Estimates from a network trained on simulations for materials that may not exist.

| Compound | Functional | Remark | Predicted Tauc gap [eV] |
|---|---|---|---|
| glassy hafnium scandium aluminum strontium oxynitride (Sc/(Hf+Sc+Al+Sr) = 0.31, Al/(Hf+Sc+Al+Sr) = 0.2, Sr/(Hf+Sc+Al+Sr) = 0.18, N/(N+O) = 0.3) | ML-r²SCAN with HSE06's shift | a learned potential made the glass; this method failed a lab check | 3.8 |